| crystal | space group | functional | remark | predicted minimum direct band gap [eV] |
|---|---|---|---|---|
| AcMg2H7 | P41212 | ML-GW (G0W0 from r2SCAN) | - | 4.88 |
| Bi$_2$GaSe$_4$Br | C2/m | ML-r2SCAN+rVV10 | - | 1.62 |
| RbSr$_4$Ta$_2$CrSbO$_{13}$ | C2/m | ML-r2SCAN+U | - | 1.37 |
| Ga$_4$C$_3$ | I-43d | ML-DFT-r2SCAN | - | 1.20 |
| Zn$_2$Mg$_3$GeSi$_4$N$_{10}$ | Pmc2$_1$ | ML-DFT-HSE06 | - | 4.23 |
| bismuth tellurochloride (BiTeCl) | P6$_3$mc | ML-r2SCAN+rVV10 | - | 1.61 |
| Tl2PdBr2F4 | P21/c | ML-DFT-r2SCAN | - | 1.16 |
| NdIn3S6 | #11 | ML-DFT-r2SCAN | 4f levels left out | 1.59 |
| C$_{10}$H$_6$CuN$_4$NiS$_4$ | P4$_2$/mmc | ML-r2SCAN+rVV10 | - | 0.73 |
| Y$_5$Se$_5$Br$_3$Cl$_2$O$_{20}$ | Pc | ML-DFT-r2SCAN | - | 3.61 |
| K$_2$Rb$_3$Na$_2$U$_3$Cl$_{18}$ | P-31c | ML-DFT-HSE06 | - | 2.68 |
| NiRuS$_4$ | P2$_1$/c | ML-DFT-HSE06 | - | 1.73 |
| Ag$_2$PbSe$_2$ | P-3m1 | ML-DFT-HSE06 | - | 1.14 |
| ordered MnBr$_{1.5}$Cl$_{0.5}$ | C2/m | ML-r2SCAN+U+rVV10 | - | 3.64 |
| Y$_2$FeAcO$_6$ | R3 | ML-r2SCANh | - | 3.51 |
| Fe3Si4O10(OH)2 | P1 | ML-r2SCAN+U | - | 2.67 |
| Ag$_2$B$_2$TeSe$_3$ | C2 | ML-DFT-r2SCAN | - | 1.75 |
| MnSc$_2$In$_2$Al$_3$O$_{12}$ | P-6m2 | ML-r2SCAN+U | - | 1.23 |
| SrCaTi2O6 | C2/c | ML-DFT-HSE06 | - | 5.71 |
| CrTi$_3$As$_8$O$_{28}$ | R-3 | ML-DFT-HSE06 | - | 2.58 |
| Ag2TiI6O18 | #148 | ML-DFT-r2SCAN | - | 2.59 |
| RbLiUSe$_3$ | Cmcm | ML-r2SCAN+rVV10 | - | 0.76 |
| RbNb$_3$O$_6$(SeO$_3$)$_2$ | P-3m1 | ML-DFT-HSE06 | - | 3.74 |
| In$_3$Te$_3$Ru$_2$I$_9$ | P-1 | ML-r2SCAN+D4 | - | 0.87 |
| ZnBeTe2 | I-42d | ML-DFT-r2SCAN | - | 2.40 |
| Rb$_2$FeMn$_2$S$_4$ | Fmmm | ML-r2SCAN+rVV10 | - | 0.92 |
| MgZn2As2 | P42/nmc | ML-r2SCAN+rVV10 | - | 0.69 |
| C$_{14}$H$_{28}$N$_2$O$_4$ | C2/m | ML-DFT-HSE06 | - | 6.30 |
| Se$_{17}$H$_{17}$IClNO$_3$ | P-1 | ML-DFT-HSE06 | - | 2.29 |
| Cs3RbAg2F6 | P-3m1 | ML-DFT-r2SCAN | - | 3.41 |
| AgHgBe$_2$AlTe$_5$ | C222 | ML-DFT-HSE06 | - | 1.97 |
| KNi$_2$O(AsO$_4$) | I4/mcm | ML-DFT-HSE06 | - | 3.70 |